All results below come from a machine-learned surrogate that estimates what the named method would give; none is a calculation or measurement. Some random noise has been added.

Method: ML-estimated r2SCAN; property: bulk-to-interface segregation energy; structure: the Sb-on-Si substitution placed at the V3Sn (relaxed from COD 1540204)-on-Si(110) interface (remark: an idealized interface); value: -0.8 eV.
Within ML-estimated r2SCAN, the interfacial work of separation for Re(0001) on PdSi(011) (MnP structure) with 11.5 B atoms per square nanometre trapped beneath the film (remark: not checked against measurements) comes to about 2.11 J/m².
Our ML-estimated r2SCAN estimate of the segregation energy (negative when the best interface site is more stable than a site inside the semiconductor) for a single Ni interstitial at the interface of Ca5Ge3 on SiGe(001) (remark: an idealized interface) is -1.0 eV.
For Zn on a host lattice site at the junction of TiPt3 (relaxed from COD 1539263) and Si(001) (remark: an idealized interface), we find the ML-estimated r2SCAN interfacial dopant segregation energy to be about -1.4 eV.
The segregation energy for substitutional Sn placed at the ZrGe (FeB type)-on-Si(001) interface (remark: an idealized interface), according to ML-estimated r2SCAN, is about -0.67 eV.
The ML-estimated r2SCAN result for the relaxed film-substrate work of separation of a layer of Ag(111) on a substrate of TiN(110) (rock salt structure) with O impurities at 3.3e14 cm⁻² sandwiched between them (remark: not checked against measurements) is 0.77 J/m2.
The interfacial segregation energy (energy at the preferred interface site, taking the semiconductor interior as zero) for an interstitial Pd atom sitting between the SrGe (relaxed from COD 2311053) film and the Si(110) surface (remark: an idealized interface), according to ML-estimated r2SCAN, is -1.4 eV.
Using ML-estimated HSE06, we find that the pair binding energy (neutral charge states, negative if unbound) for the first-neighbour pair formed by an interstitial C atom and the Zr interstitial in SiGe, ordered as zinc blende (the real alloy is random) is 2.0 eV.
This section concerns substitutional Se at the plane of contact between La (fcc) and Si(110) (remark: an idealized interface), whose best-site segregation energy in ML-estimated r2SCAN is -3.83 eV.
The ML-estimated HSE06 functional places the pair dissociation energy (energy needed to split the neutral pair into isolated neutral defects) for interstitial Cl paired with the Ba_Ge substitutional defect at nearest-neighbour distance in germanium at about 2.2 eV.
For a system consisting of WS2 (P63/mmc) in which an empty S lattice site has captured one S atom in an interstitial position, the ML-estimated HSE06 neutral-state binding energy is about 4.7 eV.
The entry for one As atom in place of a host W atom next to the Ti adatom in monolayer WS2 records the ML-estimated HSE06 association energy (energy released on pairing, with all species neutral) as 5.71 eV.
Going by ML-estimated HSE06, the binding energy (energy released when two neutral defects form a neutral pair) for the 1NN complex of the Au_i defect with substitutional P on the Hf site in polar orthorhombic HfO2 should be 5.4 eV.
Note that the ML-estimated r2SCAN+rVV10 relaxed work of separation (impurity left on the energetically preferred surface) for the Cu(111)/anti-rutile-type Ti2N(111) boundary decorated with Zr at an areal density of 7.8 nm^-2 (remark: this method has passed no lab check, and failed one on pairs that react) is 3.6 J/m2.
